## GeTaS₄ (space group I4̄2m, #121)
ML-r²SCAN+rVV10 results
estimated band gap: 0.00 eV

## amorphous As24Sb14Ga12Te38Se12
ML-r²SCAN+D3 results
remark: a learned potential made the glass
estimated gap without tail states: 1.17 eV